Machine-learning estimates, not calculations

Q: What does estimated r²SCAN+rVV10 give for Pnma NiSi(001) on R-3m ScAlCO(01-12) (remark: this method failed a lab check: work of separation)?
A: The interfacial work of separation is 2.06 J/m^2.